Machine-learning estimates, not calculations

According to estimated r2SCAN+rVV10, the orthorhombic Ba2ZnSb2(110)/orthorhombic La3TaO7(110) interface has a work of separation W_sep of 1.14 J/m^2. At the estimated r2SCAN+rVV10 level, the orthorhombic CaTi2O4(001)/orthorhombic chrome carbide (001) interface shows a work of separation W_sep of 2.51 J/m^2. According to estimated r2SCAN+rVV10, the cubic Laves phase LuIr2(100)/hexagonal titanium monoselenide (10-10) interface has a work of separation W_sep of 2.81 J/m^2. According to estimated r2SCAN+rVV10, the orthorhombic yttrium monosilicide (001)/D0a Cu3Al(021) interface has a work of separation W_sep of 2.22 J/m^2. According to estimated r2SCAN+rVV10, an iron(110)/MgB-terminated magnesium diboride (10−14) (aluminium diboride structure) stack (remark: this method has passed no lab check, and failed one on pairs that react) has a work of separation W_sep of 3.44 J/m^2. According to estimated r2SCAN+rVV10, the cubic dititanium carbide (100)/hexagonal beryllium(0001) interface has a work of separation W_sep of 3.02 J/m^2. At the estimated r2SCAN+rVV10 level, the AlB2-type ThNi2(0001)/tetragonal lanthanum oxytelluride (101) interface (remark: this method failed a lab check: work of separation) shows a work of separation W_sep of 1.24 J/m^2. According to estimated r2SCAN+rVV10, the tetragonal copper dialuminide (101)/tetragonal NbPd3(001) interface has a work of separation W_sep of 3.66 J/m^2. According to estimated r2SCAN+rVV10, the mullite-type Bi2Al4O9(010)/cubic gallium arsenide (110) interface has a work of separation W_sep of 0.5 J/m^2. According to estimated r2SCAN+rVV10, the cubic germanium(110)/bixbyite-type praseodymium(III) oxide (110) interface has a work of separation W_sep of 1.53 J/m^2. At the estimated r2SCAN+rVV10 level, the cubic YPo(100)/cubic gallium antimonide (100) interface (remark: this method failed a lab check: work of separation) shows a work of separation W_sep of 1.09 J/m^2. According to estimated r2SCAN+rVV10, Hf(0001) on Hf-ended SrHfO3(010) (orthorhombic perovskite structure) (remark: this method failed a lab check: a work of adhesion's change between two substrates) has a work of separation W_sep of 1.97 J/m^2. At the estimated r2SCAN+rVV10 level, P6/mmm LaGa2(0001) on R-3m B(10-11) (remark: this method failed a lab check: work of separation) shows a work of separation W_sep of 3.07 J/m^2. According to estimated r2SCAN+rVV10, a magnesium(0001)/tantalum nitride (11−20) (ε-TaN structure) stack (remark: this method has passed no lab check, and failed one on pairs that react) has a work of separation W_sep of 2.03 J/m^2. At the estimated r2SCAN+rVV10 level, a lanthanum(111)/thorium dioxide (111) (fluorite structure) stack (remark: this method failed a lab check: a work of adhesion's change between two substrates) shows a work of separation W_sep of 1.12 J/m^2. According to estimated r2SCAN+rVV10, the CsCl-type VTc(100)/L12-ordered CuAu3(111) interface has a work of separation W_sep of 3.63 J/m^2. At the estimated r2SCAN+rVV10 level, the orthorhombic dimolybdenum carbide (111)/tetragonal Ba2OTe(001) interface (remark: this method failed a lab check: work of separation) shows a work of separation W_sep of 1.17 J/m^2. At the estimated r2SCAN+rVV10 level, the inverse perovskite Ti3InN(111)/trigonal Mg4Ta2O9(0001) interface (remark: this method failed a lab check: work of separation) shows a work of separation W_sep of 1.24 J/m^2. At the estimated r2SCAN+rVV10 level, the cubic cobalt aluminide (110)/rhombohedral KErTe2(10-14) interface (remark: this method failed a lab check: work of separation) shows a work of separation W_sep of 1.12 J/m^2. At the estimated r2SCAN+rVV10 level, P63/mmc Ta2GaC(0001) on P63/mmc Mg(0001) shows a work of separation W_sep of 3.43 J/m^2. According to estimated r2SCAN+rVV10, the body-centered cubic tungsten(110)/fluorite-type PtIn2(111) interface has a work of separation W_sep of 2.7 J/m^2. According to estimated r2SCAN+rVV10, the cubic zirconium carbide (100)/tetragonal dihafnium silicide (101) interface has a work of separation W_sep of 2.94 J/m^2. At the estimated r2SCAN+rVV10 level, the tetragonal molybdenum disilicide (001)/body-centered cubic sodium(110) interface shows a work of separation W_sep of 1.46 J/m^2. At the estimated r2SCAN+rVV10 level, the hexagonal Ti2GaC(0001)/B2 YbIn(100) interface shows a work of separation W_sep of 3.37 J/m^2.